Calculated results with some random noise added

| formula | case | theory | remark | result |
|---|---|---|---|---|
| 4H-carborundum | vanadium substituting for Si paired with Cl substituting for C | approximate hybrid DFT (HSE06) | - | transition level ε(0/+1) measured from the VBM 3.26 eV |
| monoclinic HfO2 | nearest-neighbor pair of Lu at a Hf site and C replacing an O atom | approximate HSE06 | - | transition level for +2/0 relative to the VBM 2.96 eV |
| rhombohedral LaAlO3 | Mg on Al's site next to N on O's site | approximate HSE06 | Mg_Al–N_O(+1) has rearranged away from the named sites; the host may rearrange around Mg_Al–N_O(+1) | energy of the +1/-1 transition above the valence band top 1.28 eV |
| α-Al2O3 | C_O-Zr_Al pair | approximate HSE06 | C_O–Zr_Al(+5) may not be converged; C_O–Zr_Al(+4) may not be converged; the host may rearrange around C_O–Zr_Al(+4); the host may rearrange around C_O–Zr_Al(+5) | location of ε(+5/+4) above the valence band edge 1.55 eV |
| monoclinic ZrO2 | one Mg atom in place of a host Zr atom and an interstitial H atom on neighbouring sites | approximate HSE06 | - | ε(-1/-3) above the valence band maximum 4.16 eV |
| Hf0.5Zr0.5O2 in hafnia's polar orthorhombic form, with Hf and Zr in alternate (001) planes | Al_Zr-Ti_Hf complex | approximate HSE06 | - | transition level above valence band (0/-1) 1.45 eV |
| β-Si3N4 | C_Si substitutional defect and Hf on the Si sublattice on neighbouring sites | approximate HSE06 | - | +1/0 charge-state transition energy above the VBM 0.64 eV |
| β-Ga2O3 | F-on-O substitution adjacent to S on the O sublattice | approximate HSE06 | - | position of the +3/+1 level above the VBM 1.69 eV |